Properties predicted by machine learning for known or invented materials (not calculations)

ML-r2SCAN+rVV10 with HSE06 band edges run on tetragonal indium selenide (In2Se3) in I41md, no. 109, Sn_{In} (remark: further charges may be stable) finished: transition level above valence band (+1/0) = 1.45 eV
ML-DD-RSH-CAM run on orthorhombic Cu3Ir2Pt3RhSe9 in P212121, no. 19, Al_{Cu} (remark: further charges may be stable) finished: transition level above valence band (+1/0) = 0.94 eV
ML-HSE06 hybrid DFT run on NaMgBi in Pbca, Mg on Bi's site (remark: further charges may be stable) finished: transition level above valence band (+1/0) = 0.39 eV
ML-r2SCAN+rVV10 with HSE06 band edges run on triclinic C7H10K3FNO12P3 in P-1, no. 2, V_{H} (remark: further charges may be stable) finished: transition level above valence band (+1/0) = 1.92 eV
ML-HSE06 hybrid DFT run on polar orthorhombic ZrO2, Nb_{Zr} (remark: further charges may be stable) finished: transition level above valence band (+1/0) = 3.72 eV
ML-r2SCAN with HSE06 band edges run on orthorhombic barium calcium silicide (BaCaSi) in Pnma, no. 62, Ca_{i} (remark: further charges may be stable) finished: transition level above valence band (+1/0) = 0.62 eV
ML-DD-RSH-CAM run on trigonal titanium oxide (TiO2) in P3221, no. 154, Cu_{i} (remark: further charges may be stable) finished: transition level above valence band (+1/0) = 6.06 eV
ML-r2SCAN with HSE06 band edges run on cubic ordered In0.25Al0.75P in P-43m, no. 215, Tm_{In} (remark: further charges may be stable; 4f levels left out) finished: transition level above valence band (+1/0) = 0.01 eV
ML-r2SCAN with HSE06 band edges run on orthorhombic Cu2CdSnSe2S2 in Fmm2, no. 42, Hf_{Cd} (remark: further charges may be stable) finished: transition level above valence band (+1/0) = 0.80 eV
ML-HSE06 hybrid DFT run on NaF·2H2O in P21/c, Pt on Na's site (remark: further charges may be stable) finished: transition level above valence band (+1/0) = 4.02 eV
ML-r2SCAN with HSE06 band edges run on cubic CaF2, S_{F} (remark: further charges may be stable) finished: transition level above valence band (+1/0) = 3.70 eV
ML-DD-RSH-CAM run on monoclinic barium bismuth oxide (BaBi2O4) in C2/c, no. 15, V_{O} (remark: further charges may be stable) finished: transition level above valence band (+1/0) = 3.12 eV
ML-r2SCAN with HSE06 band edges run on monoclinic strontium palladium oxide (Sr6Pd5O15) in C2, no. 5, F_{O} (remark: further charges may be stable) finished: transition level above valence band (+1/0) = 1.26 eV
ML-HSE06 hybrid DFT run on monoclinic yttrium copper selenide (YCuSe2) in C2/m, no. 12, Br_{Se} (remark: further charges may be stable) finished: transition level above valence band (+1/0) = 1.94 eV
ML-r2SCAN with HSE06 band edges run on hexagonal beryllium oxide (BeO) in P63mc, no. 186, Be_{i} (remark: further charges may be stable) finished: transition level above valence band (+1/0) = 6.78 eV
ML-HSE06 hybrid DFT run on orthorhombic rubidium cadmium chloride (RbCdCl3) in Pnma, no. 62, Zr_{Cd} (remark: further charges may be stable) finished: transition level above valence band (+1/0) = 3.94 eV